# A fitted model's guesses for known or invented materials (not simulated directly)

Crystal; Space group; Method; K0 [GPa]
Au4Co2Sc18S19; P-6m2, No. 187; ML-r2SCAN meta-GGA; 93
TiZr4Ge3; I4/mcm, No. 140; ML-r2SCAN meta-GGA; 131